1. Ba in Cu at 600 K: ML-r2SCAN free energy of segregation to grain boundaries -2.31 eV
2. Br in Pt at 600 K: ML-r2SCAN free energy of segregation to grain boundaries -0.99 eV
3. V solute in Ta at 600 K: ML-r2SCAN free energy of segregation to grain boundaries -0.36 eV
4. Ru solute in Ni at 700 K: ML-r2SCAN free energy of segregation to grain boundaries -0.23 eV
5. F solute in Ni at 650 K: ML-r2SCAN free energy of segregation to grain boundaries -1.45 eV
6. Br solute in Mo at 550 K: ML-r2SCAN free energy of segregation to grain boundaries -1.76 eV
7. Zr solute in Ta at 900 K: ML-r2SCAN free energy of segregation to grain boundaries -0.51 eV
8. Cl solute in Pd at 700 K: ML-r2SCAN free energy of segregation to grain boundaries -0.84 eV
9. La in Al at 700 K: ML-r2SCAN free energy of segregation to grain boundaries -1.80 eV
10. P in hcp Co at 650 K: ML-r2SCAN free energy of segregation to grain boundaries -0.78 eV
11. O solute in Pt at 550 K: ML-r2SCAN free energy of segregation to grain boundaries -0.53 eV
12. Pd in Mo at 550 K: ML-r2SCAN free energy of segregation to grain boundaries -1.18 eV